{"formula": "amorphous Sn0.7Zn0.22Hf0.08Ox", "xc": "ML-r2SCAN+rVV10", "remark": "a learned potential made the glass", "Young's modulus [GPa]": 125}
{"formula": "amorphous silicon-carbon (26 at.% Si and 74 at.% C, density 2.428 g/cm³)", "xc": "ML-r2SCAN+rVV10", "remark": "a learned potential made the glass", "Young's modulus [GPa]": 214}
{"formula": "amorphous Si0.6Y0.27Ti0.13Ox", "xc": "ML-r2SCAN+rVV10", "remark": "a learned potential made the glass", "Young's modulus [GPa]": 82}
{"formula": "amorphous La0.6Ta0.25Pb0.15Ox", "xc": "ML-r2SCAN+rVV10", "remark": "a learned potential made the glass", "Young's modulus [GPa]": 73}
{"formula": "amorphous CH (atomic ratio C:H = 81:19, density 2.018 g/cm³)", "xc": "ML-r2SCAN+rVV10", "remark": "a learned potential made the glass", "Young's modulus [GPa]": 197}
{"formula": "amorphous La–Ge–B (40 at.% La, 22 at.% Ge and 38 at.% B)", "xc": "ML-r2SCAN+rVV10", "remark": "a learned potential made the glass", "Young's modulus [GPa]": 57}
{"formula": "amorphous aluminum silicon yttrium hafnium oxynitride (Al0.41Si0.34Y0.16Hf0.09O0.686N0.686)", "xc": "ML-r2SCAN+rVV10", "remark": "a learned potential made the glass", "Young's modulus [GPa]": 160}
{"formula": "amorphous C55H45 at 2.236 g/cm³", "xc": "ML-r2SCAN+rVV10", "remark": "a learned potential made the glass", "Young's modulus [GPa]": 273}
{"formula": "amorphous yttrium silicon aluminum oxynitride (Y0.51Si0.4Al0.09O1.366N0.222)", "xc": "ML-r2SCAN+rVV10", "remark": "a learned potential made the glass", "Young's modulus [GPa]": 109}
{"formula": "amorphous zirconium lanthanum oxynitride (Zr0.94La0.06O1.199N0.514)", "xc": "ML-r2SCAN+rVV10", "remark": "a learned potential made the glass", "Young's modulus [GPa]": 142}
{"formula": "amorphous silicon-carbon-nitrogen (30 at.% Si, 61 at.% C and 9 at.% N, density 3.153 g/cm³)", "xc": "ML-r2SCAN+rVV10", "remark": "a learned potential made the glass", "Young's modulus [GPa]": 356}
{"formula": "amorphous silicon boron oxynitride (Si0.84B0.16O1.62N0.2)", "xc": "ML-r2SCAN+rVV10", "remark": "a learned potential made the glass", "Young's modulus [GPa]": 71}
{"formula": "amorphous Ta0.65Al0.23La0.12Ox", "xc": "ML-r2SCAN+rVV10", "remark": "a learned potential made the glass", "Young's modulus [GPa]": 93}
{"formula": "amorphous Si0.56K0.36B0.08Ox", "xc": "ML-r2SCAN+rVV10", "remark": "a learned potential made the glass", "Young's modulus [GPa]": 34.0}
{"formula": "amorphous Si0.42Ba0.4B0.18Ox", "xc": "ML-r2SCAN+rVV10", "remark": "a learned potential made the glass", "Young's modulus [GPa]": 47.7}
{"formula": "amorphous Ga–S (51 at.% Ga and 49 at.% S)", "xc": "ML-r2SCAN+rVV10", "remark": "a learned potential made the glass", "Young's modulus [GPa]": 55}